At the ML-r²SCAN+rVV10 level, CsMnScCl6 [P312] shows an E_f of -2.2 eV/atom. At the ML-DFT-r2SCAN level, a dilute Te solute in Si [I4_1/amd] shows an E_sol relative to the pure solute element of 1.4 eV. According to ML-r²SCAN+rVV10, KTlCdS3 [Cc] (temperature: 300) has a κL (avg., isotopically pure, 300 K, r2SCAN-BTE) of 0.6 W/mK. According to ML-RPBE, the (102) surface of Cs3AsTe3 [P21/m] has an adsorption energy of CO calculated with the RPBE functional of -0.1 eV. According to ML-PBEsol+U, CoSiGe2Rh4O12 [P-1] has an εs of 14. According to ML-DFT-PBEsol, RbCaS [P4/nmm] has an estimated band gap of 0.0 eV. According to ML-PBE0, CsHf2V3O12 [P2_13] has an E_f of -2.9 eV/atom. According to ML-DFT-r2SCAN, ScCoSb [F-43m] has a plasma frequency of 3.1 eV. According to ML-r²SCAN+rVV10, the (1 0 -1) face of Al3O4 [P2_1/m] has a work function φ of 3.6 eV. At the ML-r²SCAN+rVV10 level, Li2BiPTe4 [I-43m] shows an E_f of -0.4 eV/atom. According to ML-DFT-r2SCAN, CaLaNbO4F2 [P-1] has an estimated band gap of 4.5 eV. According to ML-HSE06 + SOC, In0.875Al0.125P/In0.625Ga0.375As grown on In0.3125Al0.6875As(110) (remark: this method failed a lab check) has a conduction band lineup (In0.625Ga0.375As measured from In0.875Al0.125P) of -0.5 eV. According to ML-DFT-r2SCAN, La2Mn3S2 [C2/m] has a plasma frequency of 1.8 eV. According to ML-r²SCAN+rVV10, CuPd(110) on SiO2(001) (α-cristobalite structure) (remark: this method failed a lab check) has an interfacial work of separation of 1.7 J/m². At the ML-r²SCAN with HSE06 band edges level, an Au_Sr center in Sr3AlP3 [Pnma] (remark: further charges may be stable) shows a (0/-) defect level above the top of the valence band of 0.5 eV. According to ML-DFT-r2SCAN, ZrNi9Zn2 [P4/mmm] has an estimated band gap of 0.0 eV.